Estimates for ideal, clean interfaces

cubic Ca(110)/hexagonal Hf(0001) / ML-r2SCAN+rVV10 / work of separation 1.74 J/m²
L12 ScRh<sub>3</sub>(111)/trigonal BaMg<sub>2</sub>Sb<sub>2</sub>(0001) / ML-r2SCAN+rVV10 (remark: this method failed a lab check: work of separation) / work of separation 2.04 J/m²
cubic CoGa(110)/CrB-type NiB(111) / ML-r2SCAN+rVV10 / work of separation 3.55 J/m²
4H SiC(0001)A/rhombohedral CaSnF<sub>6</sub>(01-12) / ML-r2SCAN+rVV10 / work of separation 2.01 J/m²